This document contains no calculations or measurements, only machine-learned estimates of what each named method would give. Some random noise has been added.

Based on ML-predicted HSE06, the neutral binding energy (referenced to the two isolated neutral defects, positive if pairing is favoured) for Pd substituting for Mg directly beside one Sn atom in place of a host Mg atom in MgO is estimated at about 2.4 eV.
The binding energy (cost of moving the two defects far apart, all species neutral) for zinc-blende CdTe with the Na_i defect sitting right next to the Nb-on-Cd substitution, according to ML-predicted HSE06, is about 0.56 eV.
For the defect-pair binding energy (all species neutral, positive for attraction) of an extra Mn atom between lattice sites in the first coordination shell of one Cu atom in place of a host C atom in diamond, ML-predicted HSE06 yields 5.6 eV.
The ML-predicted HSE06 prediction for the defect-pair binding energy of a complex of interstitial Ag and Sc at an interstitial site at nearest-neighbour separation in bixbyite Y2O3 (remark: all defects neutral) is about 1.29 eV.
In the ML-predicted HSE06 description of the 1NN complex of a single Be atom replacing Sn with Ru at an interstitial site in rutile SnO2, the pair dissociation energy (energy needed to split the neutral pair into isolated neutral defects) is about 5.45 eV.
The ML-predicted HSE06 result for the neutral-state binding energy of a complex of interstitial Au and substitutional Se on the O site at nearest-neighbour separation in bixbyite Sc2O3 is 0.4 eV.
Estimated neutral-pair binding energy (positive when the pair is more stable than its separate neutral parts) for a complex of one N atom in place of a host C atom and a single Cl interstitial at nearest-neighbour separation in SiC (P63mc) (ML-predicted HSE06): 2.40 eV.
For the nearest-neighbour pair of O at a site normally held by S and N on the S sublattice in bulk 2H-WS2, the neutral-pair binding energy (positive when the pair is more stable than its separate neutral parts) at the ML-predicted HSE06 level of theory is -0.1 eV.
If you need the pair binding energy for zinc-blende InP with an extra C atom between lattice sites sitting right next to the Ta_In substitutional defect (remark: all defects neutral), ML-predicted HSE06 gives 2.43 eV.
Method: ML-predicted HSE06; property: binding energy (neutral pair relative to its separate neutral parts, positive if bound); structure: the nearest-neighbour pair of Sb on the Al sublattice and a single N interstitial in AlN; value: 3.9 eV.
Method: ML-predicted HSE06; property: defect-defect binding energy; structure: a defect pair in monoclinic ZrO2 with Pt substituting for Zr next to one Ru atom in place of a host Zr atom (remark: all defects neutral); value: 0.4 eV.
For the pair binding energy (neutral charge states, negative if unbound) for the nearest-neighbour pair of a single Na interstitial and the Mn_i defect in zinc-blende BAs, the ML-predicted HSE06 value is 1.1 eV.
ML-predicted HSE06 puts the neutral-pair binding energy for a pair of adjacent defects in rock-salt MgO comprising one H atom in place of a host O atom and the O interstitial at 3.70 eV.
For a defect pair in Ga2O3 (C2/m) with one Pt atom in an interstitial position next to interstitial Au, we find the ML-predicted HSE06 binding energy (cost of moving the two defects far apart, all species neutral) to be about 2.15 eV.
